Please note that all values here are machine-learned estimates of the indicated method's results, not actual calculations or measurements. Some random noise has been added.

Q: What is the ML-predicted HSE pairing energy for neutral pair from neutral constituents (isolated defects minus complex) for the Pd_Ga-Li_i complex in 3C-GaP? A: about 1.0 eV.
Modelling the O_i–Sb_C complex in zinc-blende SiC with ML-predicted HSE, one finds that the binding energy (positive if they attract) (between neutral defects) is about 1.8 eV.
The Eb (energy cost of separating the pair) for neutral defects for the Ru interstitial paired with the Ta interstitial (Ru_i–Ta_i) in α-Ge, according to ML-predicted HSE, is about 1.3 eV.
At the ML-predicted HSE level, the stepwise interstitial binding energy for an extra Cr atom between lattice sites held at the dopant-decorated vacancy SV in diamond-cubic Ge (No. 227) (remark: all defects neutral) is 3.0 eV.
